Read every value below as a machine-learned estimate of what the stated method would give, not as a calculation or measurement. Some random noise has been added.

Note that the ML-predicted r2SCAN+rVV10 relaxed separation work for Rh(111) on LiTaO3(10-10) (lithium niobate structure) with hydrogen at a dose of 8.5e14 cm^-2 where the two meet (remark: this method failed a lab check: a work of adhesion's change between two substrates) is 0.7 J m-2.
For MgB-terminated MgB2(10-14) (aluminium diboride structure) coated with Al(111), with 3.9e14 atoms/cm² of carbon at the boundary (remark: this method has passed no lab check, and failed one on pairs that react), ML-predicted r2SCAN+rVV10 gives the relaxed work of separation as 2.2 J m-2.
Q: What is the ML-predicted DFT (r2SCAN) interfacial work of separation for AgMg(110)/ScB2(10-11) (aluminium diboride structure) with 1.2e15 atoms/cm² of zirconium between film and substrate (remark: not checked against measurements)? A: 2.1 J m-2.
The ML-predicted DFT (r2SCAN) relaxed separation energy per unit area for the Ag(111)/RuO2(110) (rutile structure) stack with 9.4 atoms/nm² of boron between the layers (remark: not checked against measurements) is 0.50 J m-2.
For Rh(111) deposited over an amount of oxygen equivalent to 0.38 ML on VN(001) (rock salt structure) (remark: this method has passed no lab check, and failed one on pairs that react), the ML-predicted r2SCAN+rVV10 impurity-modified work of separation is 1.54 J m-2.
With the ML-predicted DFT (r2SCAN) functional, the film-substrate work of separation (including relaxation, with the impurity remaining on the surface where it is more stable) for the Pb(001)/Al-terminated Ti2AlN(0001) (211 MAX structure) boundary decorated with chlorine at an areal density of 5.4 nm^-2 (remark: not checked against measurements) works out to 0.3 J m-2.
Note that the ML-predicted DFT (r2SCAN) relaxed separation work for NiAl(110)/WB(110) (α-MoB structure) with 5.4 atoms/nm² of nitrogen between film and substrate (remark: not checked against measurements) is 1.8 J m-2.
The relaxed work of separation obtained with ML-predicted DFT (r2SCAN) for Fe(110) in contact with PtCoO2(11-20) (delafossite structure) across an interface containing 9.5e14 atoms/cm² of sulfur (remark: not checked against measurements) is about 0.92 J m-2.
The short answer is that the ML-predicted DFT (r2SCAN) relaxed separation work (lower of the values for leaving the impurity on the film or on the substrate) for the Sb(0001)/Sr-terminated SrMoO3(001) (cubic perovskite structure) interface with boron at 9.6 atoms per nm² (remark: not checked against measurements) is 0.3 J m-2.
The relaxed work of separation (impurity left on the energetically preferred surface) obtained with ML-predicted r2SCAN+rVV10 for the Sc(0001)-on-In2O3(110) (bixbyite structure) interface carrying 5.5e14 carbon atoms per square centimetre (remark: this method failed a lab check: a work of adhesion's change between two substrates) is about 5.7 J m-2.
Density functional theory with ML-predicted DFT (r2SCAN) puts the relaxed adhesion energy (work per area to split the interface, minimized over which surface keeps the impurity) for a film of Cu(111) on Hf-terminated HfB2(0001) (aluminium diboride structure) with boron at an areal density of 7.8 nm^-2 at the interface (remark: not checked against measurements) at about 3.63 J m-2.
In the case of the Ta(110)/C-terminated Ti3AlC(111) (antiperovskite structure) interface after the addition of chlorine at a dose of 7.8e14 cm^-2 (remark: not checked against measurements), the relaxed work of separation from ML-predicted DFT (r2SCAN) is 0.5 J m-2.
